# Properties predicted by machine learning (not first-principles results)

Within ML-r²SCAN+rVV10, Cmc2_1 K2Se3(010) with a P4_2/nmc ZrO2(001) overlayer (remark: this method failed a lab check) is found to have a work per unit area to separate the interface into two free surfaces of 0.62 J/m^2.
Fdd2 Au2O3(110) on Fm-3m MgO(100) was studied in ML-r²SCAN+rVV10 (remark: this method failed a lab check), where its work per unit area to separate the interface into two free surfaces equals 1.39 J/m^2.